formula & symmetry & theory & result \\
\hline
Cl$_2$H$_4$N$_2$OSi$_6$Zn & #13 & ML-HSE06 & electronic permittivity 3.73 \\
Ba$_2$FNaO$_2$ & #166 & ML-r²SCAN & electronic permittivity 3.25 \\
Ba$_6$Ge$_3$S$_4$Se$_8$ & #3 & ML-r²SCAN & electronic permittivity by r2SCAN 5.34 \\
CuV(PO4)2 & P21/m & ML-HSE06 & electronic permittivity 3.60 \\
thallium protactinium sulfide (Tl$_5$PaS$_5$) & #12 & ML-r2SCAN and r2SCAN+rVV10 & electronic permittivity 8.1 \\
B3As2P & P4/n & ML-r²SCAN & electronic permittivity 9.5 \\
barium platinum sulfide (BaPtS$_6$) & #2 & ML-HSE06 & electronic permittivity 5.74 \\
AgCdVO4 & R-3m & ML-HSE06 & electronic permittivity 4.14 \\
cesium cobalt oxide (Cs$_3$CoO$_3$) & #63 & ML-HSE06 & electronic permittivity 3.29 \\
Ba$_8$In$_2$Mo$_3$O$_{23}$Sc$_2$ & #176 & ML-r²SCAN & electronic permittivity 4.51 \\
AsGaGeSe & #187 & ML-r²SCAN & electronic permittivity by r2SCAN 9.1 \\
hafnium titanium vanadium oxide (Hf$_4$TiVO$_{12}$) & #60 & ML-HSE06 & electronic permittivity 4.65 \\
sodium orthophosphate (Na$_3$PO$_4$) & #218 & ML-r²SCAN & electronic permittivity 2.21 \\
CdGa$_4$Sb$_4$Te & #8 & ML-r²SCAN & electronic permittivity by r2SCAN 14.2 \\
Hf$_3$N$_4$Nb$_4$O$_{12}$Ti & #1 & ML-HSE06 & electronic permittivity 6.06 \\
barium radium chromium oxide (Ba$_3$Ra$_3$Cr$_2$O$_{12}$) & #13 & ML-HSEsol & electronic permittivity 3.94 \\
CaLa2Te4 & Cmcm & ML-r2SCAN and r2SCAN+rVV10 & electronic permittivity 7.57 \\
caesium chloride (CsCl) & #221 & ML-HSE06 & electronic permittivity 2.72 \\
lutetium yttrium oxide (Lu$_{11}$Y$_5$O$_{24}$) & #5 & ML-r²SCAN & electronic permittivity by r2SCAN 3.81 \\
Se$_2$SrTe & #6 & ML-r2SCAN and r2SCAN+rVV10 & electronic permittivity 11.7 \\
rubidium tantalum oxide (RbTa$_3$O$_8$) & #51 & ML-r2SCANh & electronic permittivity 3.95 \\
radium nickel lead fluoride (Ra$_2$Ni$_3$Pb$_4$F$_{18}$) & #127 & ML-r2SCAN+U and HSE06 & electronic permittivity 2.85 \\
iron indium lead oxide (FeInPb$_2$O$_6$) & #9 & ML-r2SCAN+U and HSE06 & electronic permittivity 6.08 \\
ruthenium bismuth oxide (RuBiO$_4$) & #13 & ML-HSE06 & electronic permittivity 9.5 \\